Machine-learning estimates, not calculations

Compound & Theory & Remark & Result \\
\hline
Ag(111) coating on LiGaO2(010) & ML-estimated r2SCAN+rVV10 & this method failed a lab check: a work of adhesion's change between two substrates & ideal work of separation (W_sep) 0.86 J/m² \\
P6/mmm NdGa2(10-11) on Cmcm BaPdS2(110) & ML-estimated r2SCAN+rVV10 & this method failed a lab check: work of separation & separation work 1.45 J/m² \\
film of ThCu2P2(0001) on InP(111)B & ML-estimated r2SCAN+rVV10 & - & separation work 1.25 J/m² \\
film of LaBO3(011) on Bi2GeTe4(0001) & ML-estimated r2SCAN+rVV10 & - & separation work 0.3 J/m² \\
I4/mmm TaNi2(001) on Fd-3m Pd13Te3(100) & ML-estimated r2SCAN+rVV10 & - & separation work 4.69 J/m² \\
film of Zr3Te(101) on ScSi(010) & ML-estimated r2SCAN+rVV10 & - & separation work 2.04 J/m² \\
film of MoC(10-10) on NaRhO2(10-14) & ML-estimated r2SCAN+rVV10 & this method failed a lab check: work of separation & separation work 2.44 J/m² \\
Pm-3m LaZn(111) on Pnnm OsSb2(110) & ML-estimated r2SCAN+rVV10 & this method failed a lab check: work of separation & separation work 2.49 J/m² \\
film of Hf2Si(211) on Ti2AlC(0001) & ML-estimated r2SCAN+rVV10 & - & separation work 4.11 J/m² \\
CuZn(110) coating on WB(110) & ML-estimated r2SCAN+rVV10 & this method has passed no lab check, and failed one on pairs that react & ideal work of separation (W_sep) 2.94 J/m² \\
film of Ti3Al(0001) on CoAl(110) & ML-estimated r2SCAN+rVV10 & - & separation work 4.39 J/m² \\
film of Mo(111) on Er2O2Se(0001) & ML-estimated r2SCAN+rVV10 & this method failed a lab check: work of separation & separation work 1.94 J/m² \\
film of LiPb(11-20) on Co2MnAl(110) & ML-estimated r2SCAN+rVV10 & - & separation work 1.9 J/m² \\
Fm-3m Ir(110) on P21/c Ca3WO6(010) & ML-estimated r2SCAN+rVV10 & this method failed a lab check: work of separation & separation work 2 J/m² \\
Pa-3 CuS2(100) on Im-3m W(110) & ML-estimated r2SCAN+rVV10 & - & separation work 3.36 J/m² \\
film of Cu(100) on Li3PO4(100) & ML-estimated r2SCAN+rVV10 & this method failed a lab check: work of separation & separation work 0.58 J/m² \\
Cmcm YSi(001) on Pnma LaScO3(100) & ML-estimated r2SCAN+rVV10 & this method failed a lab check: work of separation & separation work 1.41 J/m² \\
film of PdCoO2(01-15) on Pm(0001) & ML-estimated r2SCAN+rVV10 & - & separation work 4.12 J/m² \\
film of Si(110) on TaRuSb(110) & ML-estimated r2SCAN+rVV10 & - & separation work 2.82 J/m² \\
P-3m1 HfTe2(0001) on Fm-3m NaBr(110) & ML-estimated r2SCAN+rVV10 & this method failed a lab check: work of separation & separation work 0.2 J/m² \\
film of LaPt2(100) on Cu2ZnGeS4(001) & ML-estimated r2SCAN+rVV10 & this method failed a lab check: work of separation & separation work 2.25 J/m² \\
film of LaMg3(100) on ScTaO4(110) & ML-estimated r2SCAN+rVV10 & this method failed a lab check: work of separation & separation work 1.44 J/m² \\
film of ThTe(110) on SrMg2As2(0001) & ML-estimated r2SCAN+rVV10 & this method failed a lab check: work of separation & separation work 1.08 J/m² \\
film of NdTe(100) on Cs2HgO2(001) & ML-estimated r2SCAN+rVV10 & this method failed a lab check: work of separation & separation work 0.52 J/m² \\
La(111) coating on IrO2(101) & ML-estimated r2SCAN+rVV10 & this method has passed no lab check, and failed one on pairs that react & ideal work of separation (W_sep) 5.14 J/m² \\
P6/mmm TiB2(10-12) on P4/nmm Bi2OS2(001) & ML-estimated r2SCAN+rVV10 & this method failed a lab check: work of separation & separation work 2.5 J/m² \\
Fd-3m HfW2(111) on Fm-3m LuS(100) & ML-estimated r2SCAN+rVV10 & - & separation work 2.53 J/m² \\
Na(110) coating on Ni2Si(100) & ML-estimated r2SCAN+rVV10 & this method has passed no lab check, and failed one on pairs that react & ideal work of separation (W_sep) 1.57 J/m² \\
film of MoP(10-11) on rhombohedral MoS2(0001) & ML-estimated r2SCAN+rVV10 & this method failed a lab check: work of separation & separation work 1 J/m² \\
Ba(110) coating on V2C(111) & ML-estimated r2SCAN+rVV10 & this method has passed no lab check, and failed one on pairs that react & ideal work of separation (W_sep) 1.85 J/m² \\
film of Y2C3(110) on Sr3SiO(100) & ML-estimated r2SCAN+rVV10 & this method failed a lab check: work of separation & separation work 1.59 J/m² \\
film of LaZn(100) on Cs2PtCl6(100) & ML-estimated r2SCAN+rVV10 & this method failed a lab check: work of separation & separation work 1.62 J/m² \\